According to ML-r2SCAN meta-GGA, Cs<sub>2</sub>CdV<sub>2</sub>O<sub>6</sub>Br<sub>2</sub> [Cm] has a reflectance below the gap of 0.084. At the ML-r2SCAN meta-GGA level, C<sub>28</sub>H<sub>22</sub>N<sub>4</sub>O<sub>2</sub> [P-1] shows a vibrational free energy (298 K) of 191 meV/atom. According to ML-r2SCAN+rVV10, SnInNS<sub>2</sub> [I4<sub>1</sub>/a] has a density of 4.57 g/cm³. According to ML-r2SCAN meta-GGA, NaP2 [Pnnm] (at 300 K) has a heat capacity weighted anharmonic linewidth percent of frequency of 4.66.